# Approximate values from a learned model for known or invented materials (not calculations)

## Mn3AgN [Pm-3m]
ML-r2SCAN results
predicted band gap: 0.00 eV

## amorphous La74Mg19Ga7 oxide
ML-r2SCAN results
remark: a learned potential made the glass
static dielectric constant: 23.9

## BaCa2Br6O18 [R3m]
ML-r2SCAN results
bulk modulus: 29.8 GPa

## Sc6MgBi2 [P-62m]
ML-r2SCAN results
plasma frequency: 1.88 eV

## CuRhSi2 [P21], neutral Cu vacancy, Cu-rich
ML-r2SCAN results
formation energy: 0.42 eV

## C3AsN3F8 [C2/c]
ML-r2SCAN results
hole mass: 15.6 m_e

## F-43m TiCoSb(100) on I-42m Ag2ZnSnS4(001)
ML-r²SCAN+rVV10 results
remark: this method failed a lab check
work of separation: 1.95 J/m²

## IrW7 [P63/mmc]
ML-r2SCAN results
shear modulus: 161 GPa